Crystal & Theory & Remark & Result \\
\hline
amorphous Ga18Ge23S59 (at.%) & ML-HSE06 & a learned potential made the glass & estimated gap without tail states 2.7 eV \\
amorphous (Al2O3)0.538(MgO)0.292(SiO2)0.169 & ML-HSE06 & a learned potential made the glass & estimated gap with tail states 5.1 eV \\
amorphous (Al2O3)0.408(SiO2)0.38(SrO)0.211 & ML-HSE06 & a learned potential made the glass & estimated gap with tail states 5.4 eV \\
amorphous (GeO2)0.876(Al2O3)0.124 & ML-r2SCAN & a learned potential made the glass & estimated gap with tail states 3.6 eV \\
amorphous Sr55As45 oxynitride with 28% N & ML-HSE06 & a learned potential made the glass & estimated gap with tail states 3.5 eV \\
amorphous (Al2O3)0.81(La2O3)0.095(SiO2)0.095 & ML-r2SCAN & a learned potential made the glass & estimated gap with tail states 4.1 eV \\
amorphous (La2O3)0.308(SiO2)0.336(MgO)0.266(Sc2O3)0.091 & ML-HSE06 & a learned potential made the glass & estimated gap with tail states 5.3 eV \\
amorphous As24Ge12Te64 & ML-HSE06 & a learned potential made the glass & estimated gap without tail states 1.3 eV \\
amorphous Ge19As13Se68 (at.%) & ML-HSE06 & a learned potential made the glass & estimated gap without tail states 2.4 eV \\
amorphous Ge4As16Se53S27 (at.%) & ML-HSE06 & a learned potential made the glass & estimated gap without tail states 2.4 eV \\
amorphous Bi10Sb7S83 (at.%) & ML-r2SCAN+D3 & a learned potential made the glass & estimated gap without tail states 1.6 eV \\
amorphous Si55Mg45 oxide & ML-r2SCAN & a learned potential made the glass & estimated gap with tail states 4.3 eV \\
amorphous Ga6Te79Se15 (at.%) & ML-r2SCAN+D3 & a learned potential made the glass & estimated gap without tail states 0.9 eV \\
Ta$_{2}$O$_{5}$-SiO$_{2}$-TiO$_{2}$ glass (molar ratio 23.5:46.9:29.6) & ML-r2SCAN & a learned potential made the glass & estimated gap with tail states 3.4 eV \\
amorphous (SiO2)0.742(La2O3)0.195(Y2O3)0.063 & ML-r2SCAN & a learned potential made the glass & estimated gap with tail states 4.6 eV \\
amorphous (Ga2O3)0.6(Al2O3)0.4 & ML-HSE06 & a learned potential made the glass & estimated gap with tail states 4.4 eV \\
amorphous Sr67As33 oxynitride with 32% N & ML-HSE06 & a learned potential made the glass & estimated gap with tail states 3.1 eV \\
amorphous Si64La36 oxynitride with 17% N & ML-r2SCAN & a learned potential made the glass & estimated gap with tail states 3.6 eV \\
amorphous (SiO2)0.509(MgO)0.335(Al2O3)0.156 & ML-HSE06 & a learned potential made the glass & estimated gap with tail states 5.4 eV \\
amorphous (SiO2)0.693(Ta2O5)0.229(Sc2O3)0.078 & ML-HSE06 & a learned potential made the glass & estimated gap with tail states 5.1 eV \\
amorphous Si0.6Al0.34Y0.06O1.221N0.386 & ML-r2SCAN & a learned potential made the glass & estimated gap with tail states 3.7 eV \\
amorphous (Al2O3)0.381(SiO2)0.507(Y2O3)0.112 & ML-r2SCAN & a learned potential made the glass & estimated gap with tail states 4.5 eV \\
amorphous Ga15Ge25Te35Se25 (at.%) & ML-r2SCAN+D3 & a learned potential made the glass & estimated gap without tail states 1.2 eV \\
amorphous Al50Mg38Ti12 oxynitride with 30% N & ML-r2SCAN & a learned potential made the glass & estimated gap with tail states 2.6 eV \\